# Surrogate-model predictions for real and hypothetical materials (not calculations)

Calculations on amorphous Se0.66S0.3Ge0.04 with ML-r²SCAN with HSE06's shift (remark: a learned potential made the glass; this method failed a lab check) yield a predicted Tauc optical gap of 1.70 eV.
With ML-r²SCAN with HSE06's shift, we obtain for amorphous Al0.85Hf0.15O1.57 (remark: a learned potential made the glass; this method failed a lab check) a predicted Tauc optical gap of 5.95 eV.
With ML-r²SCAN with HSE06's shift, we obtain for amorphous Se0.88As0.12 (remark: a learned potential made the glass; this method failed a lab check) a predicted Tauc optical gap of 1.48 eV.
Calculations on amorphous Au85La15 oxide with ML-r²SCAN with HSE06's shift (remark: a learned potential made the glass; this method failed a lab check) yield a predicted Tauc optical gap of 3.12 eV.
With ML-r²SCAN with HSE06's shift, we obtain for amorphous Sn31Ge20P18Se31 (remark: a learned potential made the glass; this method failed a lab check) a predicted Tauc optical gap of 0.44 eV.
Calculations on amorphous Y0.79Ti0.12Al0.09O1.56 with ML-r²SCAN with HSE06's shift (remark: a learned potential made the glass; this method failed a lab check) yield a predicted Tauc optical gap of 4.63 eV.
Calculations on amorphous Ni84Y12Zr4 oxide with ML-r²SCAN with HSE06's shift (remark: a learned potential made the glass; this method failed a lab check) yield a predicted Tauc optical gap of 4.04 eV.
Calculations on amorphous Ge0.38S0.35Zn0.27 with ML-r²SCAN with HSE06's shift (remark: a learned potential made the glass; this method failed a lab check) yield a predicted Tauc optical gap of 1.02 eV.
With ML-r²SCAN with HSE06's shift, we obtain for amorphous Ta0.37Si0.23La0.23Al0.17O1.98 (remark: a learned potential made the glass; this method failed a lab check) a predicted Tauc optical gap of 5.18 eV.
Calculations on amorphous Ge0.42Te0.32Ga0.18S0.08 with ML-r²SCAN with HSE06's shift (remark: a learned potential made the glass; this method failed a lab check) yield a predicted Tauc optical gap of 0.58 eV.
Calculations on amorphous K55Si45 oxynitride with 49% N with ML-r²SCAN with HSE06's shift (remark: a learned potential made the glass; this method failed a lab check) yield a predicted Tauc optical gap of 3.66 eV.
With ML-r²SCAN with HSE06's shift, we obtain for amorphous Si0.53P0.24Y0.23O2 (remark: a learned potential made the glass; this method failed a lab check) a predicted Tauc optical gap of 6.89 eV.
With ML-r²SCAN with HSE06's shift, we obtain for amorphous Ta0.63Si0.29Hf0.08O2.31 (remark: a learned potential made the glass; this method failed a lab check) a predicted Tauc optical gap of 4.91 eV.
With ML-r²SCAN with HSE06's shift, we obtain for amorphous Te0.78As0.11Si0.11 (remark: a learned potential made the glass; this method failed a lab check) a predicted Tauc optical gap of 0.71 eV.
With ML-r²SCAN with HSE06's shift, we obtain for amorphous Sn54Te46 (remark: a learned potential made the glass; this method failed a lab check) a predicted Tauc optical gap of 0.33 eV.
Calculations on amorphous As0.51Al0.3Ag0.19 with ML-r²SCAN with HSE06's shift (remark: a learned potential made the glass; this method failed a lab check) yield a predicted Tauc optical gap of 1.48 eV.